# Values estimated by a neural network for real and hypothetical materials

- Sn6NbSe3S8 (space group P63/mcm, No. 193): ML-hybrid DFT (HSE06) estimated band gap E_g 0.00 eV
- AgCaI3 (space group R-3): ML-G0W0 with spin-orbit coupling estimated band gap E_g 4.70 eV
- In3Y2LaO9 (space group Pnma, No. 62): ML-hybrid DFT (HSE06) estimated band gap E_g 4.04 eV
- SiH4 (space group C2/c, No. 15): ML-hybrid DFT (HSE06) estimated band gap E_g 7.02 eV
- Au2TlRbSe2 (space group Iba2, No. 45): ML-hybrid DFT (HSE06) estimated band gap E_g 1.87 eV
- Ba2Sr2GeTe2 (space group I212121): ML-hybrid DFT (HSE06) estimated band gap E_g 1.10 eV
- Sb2OS2 (space group C2/m, No. 12): ML-hybrid DFT (HSE06) estimated band gap E_g 1.92 eV
- Cs2AgAuBr6 (space group I4/mmm): ML-hybrid DFT (HSE06) estimated band gap E_g 0.76 eV
- BaYb2O4 (space group I41/a): an ML model of an optimally tuned hybrid with spin-orbit coupling estimated band gap E_g 5.04 eV
- UNa2Cs3Cl9 (space group P-1, No. 2): ML-hybrid DFT (HSE06) estimated band gap E_g 3.24 eV
- GeWO4 (space group P1): ML-hybrid DFT (HSE06) estimated band gap E_g 1.66 eV
- UH2N2O6 (space group P-3m1, No. 164): ML-hybrid DFT (HSE06) estimated band gap E_g 4.03 eV
- Mn3Ra2Ba2O10 (space group Cm, No. 8): ML-hybrid DFT (HSE06) estimated band gap E_g 3.55 eV
- TlCs2Te3 (space group C2/m, No. 12): ML-HSEsol estimated band gap E_g 1.01 eV
- Cu4Gd4Sr4Te3S9 (space group P3, No. 143): ML-hybrid DFT (HSE06) estimated band gap E_g 1.60 eV
- BaB4O7 (space group Pmn21, No. 31): ML-GW (G0W0 from r2SCAN) estimated band gap E_g 10.49 eV
- C2H6Ti2Se6 (space group P21/c, No. 14): ML-hybrid DFT (HSE06) estimated band gap E_g 1.70 eV
- SSe (space group Pm, No. 6): ML-hybrid DFT (HSE06) estimated band gap E_g 2.10 eV
- CdSb2 (space group P43212, No. 96): ML-DD-r2SCANH with spin-orbit coupling estimated band gap E_g 1.19 eV
- LaYAu (space group P4/nmm): ML-hybrid DFT (HSE06) estimated band gap E_g 0.00 eV
- Al4MnMgS8 (space group Cm, No. 8): ML-hybrid DFT (HSE06) estimated band gap E_g 3.23 eV
- Pt4TiZr2As4 (space group Pm, No. 6): ML-hybrid DFT (HSE06) estimated band gap E_g 0.00 eV
- Mo3SbN (space group Cmcm, No. 63): ML-hybrid DFT (HSE06) estimated band gap E_g 0.00 eV
- CsSmS2 (space group P63/mmc): ML-hybrid DFT (HSE06) (remark: 4f levels left out) estimated band gap E_g 3.07 eV